Estimates for ideal, clean interfaces

## As(0001) covered by TiSb₂(110)
surrogate r2SCAN+rVV10 results
work of separation: 0.79 J/m²

## IrGe₄(0001) covered by Bi₂Ru₂O₇(111)
surrogate r2SCAN+rVV10 results
work of separation: 2.13 J/m²

## Rh(001) on HfSiO4(101) (zircon structure)
surrogate r2SCAN+rVV10 results
remark: this method failed a lab check: a work of adhesion's change between two substrates
work of separation: 1.82 J/m²

## FePt(001) covered by Cu₁₅Si₄(100)
surrogate r2SCAN+rVV10 results
work of separation: 4.25 J/m²

## Sr₃GeO(010) covered by tetragonal ZrO₂(001)
surrogate r2SCAN+rVV10 results
work of separation: 1.38 J/m²

## Pm-3m KZnF3(110) on Cmcm BaPdS2(010)
surrogate r2SCAN+rVV10 results
work of separation: 0.68 J/m²

## Ag₃Sn(001) covered by Ti₃B₄(001)
surrogate r2SCAN+rVV10 results
work of separation: 2.53 J/m²

## Zr(0001) covered by Co₂FeAl(100)
surrogate r2SCAN+rVV10 results
work of separation: 5.06 J/m²

## CoGa(110) covered by Ir(110)
surrogate r2SCAN+rVV10 results
work of separation: 4.91 J/m²

## SrMg(100) covered by Zr(101̄0)
surrogate r2SCAN+rVV10 results
work of separation: 2.01 J/m²

## P4/mmm CuAu(001) on P63/mmc V2AlC(0001)
surrogate r2SCAN+rVV10 results
work of separation: 4.11 J/m²

## CrO₂(110) covered by Mo(110)
surrogate r2SCAN+rVV10 results
work of separation: 3.02 J/m²

## Nb₂O₅(001) covered by Cs₂HgO₂(101)
surrogate r2SCAN+rVV10 results
work of separation: 0.28 J/m²

## cubic ZnS(110) covered by LuNbO₄(010)
surrogate r2SCAN+rVV10 results
work of separation: 0.54 J/m²

## YSi(111) covered by SrNbO₃(100)
surrogate r2SCAN+rVV10 results
work of separation: 1.71 J/m²

## Pt(111) on B-terminated VB₂(0001)
surrogate r2SCAN+rVV10 results
remark: this method has passed no lab check, and failed one on pairs that react
work of separation: 3.75 J/m²

## ZrRh₃(110) covered by LaPb₃(110)
surrogate r2SCAN+rVV10 results
work of separation: 3.11 J/m²

## MgBe₂N₂(0001) covered by YCu₅(0001)
surrogate r2SCAN+rVV10 results
remark: this method failed a lab check: work of separation
work of separation: 1.69 J/m²

## NbRu(110) covered by Nb₃B₂(100)
surrogate r2SCAN+rVV10 results
work of separation: 5.05 J/m²

## P6322 Ni3N(10-11) on P63/mmc Ti(10-10)
surrogate r2SCAN+rVV10 results
work of separation: 5.45 J/m²

## 1T'-MoTe₂(001) covered by cubic TaN(100)
surrogate r2SCAN+rVV10 results
work of separation: 1.29 J/m²

## hexagonal MoS₂(0001) covered by LaPt₂(110)
surrogate r2SCAN+rVV10 results
remark: this method failed a lab check: work of separation
work of separation: 1.11 J/m²

## Zr(101̄1) covered by PrMg₂(100)
surrogate r2SCAN+rVV10 results
work of separation: 2.39 J/m²

## PtSe₂(0001) covered by Os(0001)
surrogate r2SCAN+rVV10 results
work of separation: 1.69 J/m²